Estimated by a model fitted to DFT

[ML-HSE06] bixbyite Y₂O₃, Mn interstitial migration, singly positive: migration barrier = 0.84 eV
[surrogate r2SCAN] corundum Al₂O₃, diffusion of the Sr_Al-v_Al complex, net charge -4: migration barrier = 2.69 eV